Machine-learning estimates for known or invented materials

With ML-r2SCAN+rVV10, we obtain for PSeBr$_{3}$ (space group P2/c) a mean electron effective mass of 1.48 electron masses.
With ML-r2SCAN+rVV10, we obtain for Mg$_{6}$ZnAlSbTe$_{7}$ (space group Pm) a mean electron effective mass of 0.263 electron masses.
With ML-HSE06 with spin-orbit coupling where it matters, over all directions, we obtain for Cs$_{2}$Hg$_{6}$S$_{7}$ (space group P4$_{2}$nm) a mean electron effective mass of 0.205 electron masses.
With ML-r2SCAN+rVV10, we obtain for CsNH$_{2}$ (space group Imm2) a mean electron effective mass of 0.46 electron masses.
Calculations on NaAgHfSe3 (space group P21/m) with ML-r2SCAN yield a mean electron effective mass of 0.70 electron masses.
Calculations on CoCrO4H2 (space group P-3m1) with ML-r2SCAN+U yield a mean electron effective mass of 3.6 electron masses.
Calculations on Zn9MoW2N12 (space group Pm) with ML-r2SCAN+rVV10 yield a mean electron effective mass of 1.58 electron masses.
Calculations on CuFeSeS (space group I2$_{1}$2$_{1}$2$_{1}$) with ML-r2SCAN+rVV10 yield a mean electron effective mass of 2.01 electron masses.